Properties predicted by machine learning.

Compound, Symmetry, System, Method, Remark, Result
AlB2-type YSi2(10-10)/tetragonal Rb2CaH4(001) contact, -, -, ML-r2SCAN+rVV10 with HSE06 band edges, this method failed a lab check, Schottky barrier height for electrons 1.97 eV
SnS monolayer supported on Hf(0001), -, -, ML-r2SCAN+rVV10 with HSE06 band edges, this method failed a lab check, Schottky barrier height for electrons 1.08 eV
CdMg30SrO32, P4/mmm, -, ML-HSE06 hybrid DFT, -, predicted band gap 5.33 eV
kesterite ZnAg2SiSe4, -, "neutral vacancy on the Se sublattice, selenium-rich environment", ML-r2SCAN+rVV10, -, ΔEf 2.36 eV
Tl(0001)/Zr-terminated orthorhombic perovskite-type SrZrO3(101), -, -, ML-r2SCAN+rVV10, this method failed a lab check, reversible work per unit area to separate the interface into two free surfaces 0.62 J/m2
Ti2Se3S, R-3m, -, ML-r2SCAN meta-GGA, -, unscreened plasma frequency ωp from the r²SCAN functional 0.98 eV
As6ZnGe5, Cmmm, -, ML-r2SCAN meta-GGA, -, shear modulus μ 40.2 GPa
α-gadolinium molybdate, -, -, ML-r2SCAN meta-GGA, -, enthalpy of formation -2.70 eV atom⁻¹